Machine-learning estimates, not calculations

- Fd3̄m NdMg₂ (110)/C2/m CoGe (100): estimated r2SCAN+rVV10 work of separation (WoS) 2.9 J m⁻²
- Pm-3m RuAl(111) on Cmcm TiSi2(021): estimated r2SCAN+rVV10 work of separation (WoS) 4.9 J m⁻²
- I4₁md NbAs (001)/P2₁2₁2₁ GeF₂ (100): estimated r2SCAN+rVV10 (remark: this method failed a lab check: work of separation) work of separation (WoS) 2.2 J m⁻²
- Fm-3m GeTe(110) on Fddd Sc2Te3(001): estimated r2SCAN+rVV10 work of separation (WoS) 0.8 J m⁻²
- P6/mmm NbAu₂ (112̄0)/Pa3̄ RuS₂ (100): estimated r2SCAN+rVV10 (remark: this method failed a lab check: work of separation) work of separation (WoS) 2.2 J m⁻²
- Fd-3m YNi2(111) on Fm-3m La(100): estimated r2SCAN+rVV10 work of separation (WoS) 2.4 J m⁻²
- P6₃22 Ni₃N (101̄1)/P6₃/mmc Ru (0001): estimated r2SCAN+rVV10 work of separation (WoS) 4.3 J m⁻²
- Pm3̄m TiIr₃ (111)/Pm3̄m TaIr₃ (100): estimated r2SCAN+rVV10 work of separation (WoS) 6 J m⁻²
- Pm3̄m Ni₃Ge (110)/P6̄2m Pt₂Ge (101̄0): estimated r2SCAN+rVV10 work of separation (WoS) 3.9 J m⁻²
- P4/mmm NbIr (100)/Pnma LaRhO₃ (001): estimated r2SCAN+rVV10 (remark: this method failed a lab check: work of separation) work of separation (WoS) 4.5 J m⁻²
- P3̄m1 Ti₂O (011̄1)/Pmmm KAuO₂ (001): estimated r2SCAN+rVV10 (remark: this method failed a lab check: work of separation) work of separation (WoS) 0.2 J m⁻²
- Fm-3m Co2FeGa(100) on P-3m1 Ti2O(01-11): estimated r2SCAN+rVV10 work of separation (WoS) 3.8 J m⁻²
- Cmcm Ca₃VN₃ (001)/I4̄2d AgAlS₂ (110): estimated r2SCAN+rVV10 work of separation (WoS) 1.5 J m⁻²
- Fd3̄m SrPd₂ (110)/P6₃/mmc Mg (0001): estimated r2SCAN+rVV10 work of separation (WoS) 2.3 J m⁻²
- P4/mbm Mo₃B₂ (201)/R32 Ni₃Se₂ (101̄1): estimated r2SCAN+rVV10 work of separation (WoS) 2.5 J m⁻²
- P4/mmm TaRu (101)/I4/mmm NbPd₃ (101): estimated r2SCAN+rVV10 work of separation (WoS) 4.8 J m⁻²
- F4̄3m SiC (110)/Fddd Sc₂S₃ (001): estimated r2SCAN+rVV10 work of separation (WoS) 1.1 J m⁻²
- I222 Ag2BaSnSe4(001) on R-3m BaGeF6(10-10): estimated r2SCAN+rVV10 work of separation (WoS) 0.5 J m⁻²
- I4/m Hf₅Te₄ (100)/Fm3̄m NaBr (110): estimated r2SCAN+rVV10 (remark: this method failed a lab check: work of separation) work of separation (WoS) 0.3 J m⁻²
- P4/mmm TiAl (110)/Fm3̄m SnF₃ (100): estimated r2SCAN+rVV10 (remark: this method failed a lab check: work of separation) work of separation (WoS) 2.3 J m⁻²
- Imm2 Cu₂GeTe₃ (010)/P6₃/mmc Mo₂GaC (101̄0): estimated r2SCAN+rVV10 work of separation (WoS) 0.9 J m⁻²
- interface between Pt (111) and TiO₂ (001) (brookite type): estimated r2SCAN+rVV10 (remark: this method failed a lab check: a work of adhesion's change between two substrates) interfacial cleavage energy 1.2 J m⁻²
- I4₁/a SrMoO₄ (001)/I4̄ ZnGa₂Se₄ (100): estimated r2SCAN+rVV10 work of separation (WoS) 0.3 J m⁻²
- R3̄m Pt₂Te₃ (0001)/Fd3̄m YRh₂ (111): estimated r2SCAN+rVV10 work of separation (WoS) 2 J m⁻²